Estimates for ideal, clean interfaces

Fm-3m Cu(111) on Cmcm La3TaO7(110) by ML-r2SCAN+rVV10 (remark: this method failed a lab check: work of separation) => ideal work of separation 1.05 J m-2
Fm-3m Ir(110) on Fd-3m LiZn(100) by ML-r2SCAN+rVV10 => ideal work of separation 3.87 J m-2
HfO2(010) [Pbca] on B1 KF(100) by ML-r2SCAN+rVV10 => ideal work of separation 1.11 J m-2
cubic AuZn(100) on SiC(100) [F-43m] by ML-r2SCAN+rVV10 (remark: this method failed a lab check: work of separation) => ideal work of separation 4.2 J m-2
wurtz-stannite AgCd2GaS4(110) on hexagonal InN(10-10) by ML-r2SCAN+rVV10 => ideal work of separation 1.18 J m-2
F-43m CdSe(100) on F-43m YNiSb(100) by ML-r2SCAN+rVV10 => ideal work of separation 1.64 J m-2
I-42d SiO2(101) on P42/mnm ZnF2(101) by ML-r2SCAN+rVV10 => ideal work of separation 2.43 J m-2
cubic perovskite-type KMgF3(110)–Ni(001) interface by ML-r2SCAN+rVV10 (remark: this method failed a lab check: a work of adhesion's change between two substrates) => ideal work of separation 0.65 J m-2
tetragonal Ni3P(110) on β-Li3Sb(100) by ML-r2SCAN+rVV10 (remark: this method failed a lab check: work of separation) => ideal work of separation 1.49 J m-2
orthorhombic HfSi2(021) on trigonal Ti6O(10-10) by ML-r2SCAN+rVV10 => ideal work of separation 4.08 J m-2
α-GaF3(11-20) on monoclinic ZrO2(110) by ML-r2SCAN+rVV10 => ideal work of separation 1.75 J m-2
RuAl(110) on MgCO3(10−14) (calcite structure) by ML-r2SCAN+rVV10 (remark: this method failed a lab check: a work of adhesion's change between two substrates) => ideal work of separation 0.56 J m-2
hexagonal LiPd(10-11) on hexagonal PdTe(0001) by ML-r2SCAN+rVV10 => ideal work of separation 2.29 J m-2
brownmillerite Ca2Al2O5(010) on cubic CoCr2O4(110) by ML-r2SCAN+rVV10 => ideal work of separation 2.03 J m-2
orthorhombic BiTi8O7(010) on hexagonal PdTe(10-10) by ML-r2SCAN+rVV10 => ideal work of separation 1.17 J m-2
tetragonal Sr2Nb5O9(001) on rhombohedral RbDyO2(0001) by ML-r2SCAN+rVV10 (remark: this method failed a lab check: work of separation) => ideal work of separation 0.39 J m-2
monoclinic TaAs2(10-1) on D0a Cu3Al(100) by ML-r2SCAN+rVV10 => ideal work of separation 1.82 J m-2
Pnma LaBO3(101) on F-43m GaN(110) by ML-r2SCAN+rVV10 => ideal work of separation 1.13 J m-2
orthorhombic IrSi(101) on tetragonal Sr2ZnN2(110) by ML-r2SCAN+rVV10 (remark: this method failed a lab check: work of separation) => ideal work of separation 1.69 J m-2
Cmcm NbB(010) on Im-3m Na(100) by ML-r2SCAN+rVV10 => ideal work of separation 1.08 J m-2
P4/mcc TaTe4(110) on I4/mmm In(001) by ML-r2SCAN+rVV10 => ideal work of separation 0.59 J m-2
hexagonal Ru2B3(10-10) on body-centered cubic Na(110) by ML-r2SCAN+rVV10 => ideal work of separation 1.7 J m-2
Cmcm SrSn(010) on I4/mcm V5Si3(101) by ML-r2SCAN+rVV10 => ideal work of separation 1.94 J m-2
P63/mmc Ti(10-11) on Pm-3n Nb3Sn(100) by ML-r2SCAN+rVV10 => ideal work of separation 4.28 J m-2
Pm-3m LaPd3(100) on Pnma PtSi(100) by ML-r2SCAN+rVV10 => ideal work of separation 3.58 J m-2
Pnma CoB(001) on Pm-3m SrTiO3(110) by ML-r2SCAN+rVV10 (remark: this method failed a lab check: work of separation) => ideal work of separation 1.6 J m-2
Im-3m Na(110) on R-3m LaCuO2(01-12) by ML-r2SCAN+rVV10 (remark: this method failed a lab check: work of separation) => ideal work of separation 0.54 J m-2
cubic SrSe(100) on monoclinic LaNbO4(22-1) by ML-r2SCAN+rVV10 => ideal work of separation 0.73 J m-2
molybdenum disilicide-type WSi2(110)–Pd(001) interface by ML-r2SCAN+rVV10 (remark: this method has passed no lab check, and failed one on pairs that react) => ideal work of separation 4.37 J m-2
orthorhombic Ta5B6(010) on hexagonal Pt2Si3(0001) by ML-r2SCAN+rVV10 => ideal work of separation 4.06 J m-2
tetragonal AgAlSe2(101) on tetragonal AgInS2(101) by ML-r2SCAN+rVV10 => ideal work of separation 0.87 J m-2
body-centered cubic V(100) on orthorhombic Nb2C(100) by ML-r2SCAN+rVV10 => ideal work of separation 4.73 J m-2